{"formula": "AcLaMgSiS6", "sg": "P1", "case": "temperature: 300", "xc": "ML-r2SCAN", "directionally averaged lattice thermal conductivity κ_l at 300 K for a monoisotopic composition (Peierls–Boltzmann equation, r2SCAN) [W m-1 K-1]": 1.29}
{"formula": "fcc Pt", "case": "dilute-limit Zn incorporation", "xc": "ML-r2SCAN", "solution energy referenced to the solute's elemental chemical potential [eV]": -1.56}
{"formula": "CuGa2AsS2", "sg": "I-4m2", "xc": "ML-r2SCAN", "ε_inf": 9.4}
{"formula": "Ra3Mg3(TeO6)(PO4)2", "sg": "P321", "case": "(10-10) surface, from the bulk band edges", "xc": "ML-r2SCAN", "ionisation energy [eV]": 5.44}